Surrogate-model predictions

HfO2, Fe(i) in charge state +1, polar orthorhombic / ML-predicted HSE06 / migration energy 2.3 eV
SiC [P63mc], +3 state of Lu_Si bound to a nearest-neighbour Si vacancy, 4H / ML-estimated r2SCAN / migration barrier 4.8 eV
zinc-blende ZnSe, Be_Zn-V_Zn pair in the -2 charge state / surrogate r2SCAN / migration barrier 1.5 eV
Ge, interstitially diffusing Si carrying total charge +2, diamond-cubic / ML-HSE06 / migration barrier 1.15 eV
GeO2 [P42/mnm], C_int(0), rutile / ML-predicted r2SCAN / migration barrier 1.71 eV
CdTe [F-43m], vacancy-mediated titanium diffusion, zinc-blende, on Cd's site, paired with a vacancy of Cd, charge -3 / ML-predicted r2SCAN / kinetic barrier to long-range diffusion 1.52 eV
GaP, Pt_int carrying total charge 0, zinc-blende / surrogate r2SCAN / energy barrier for diffusion (excluding formation) 0.7 eV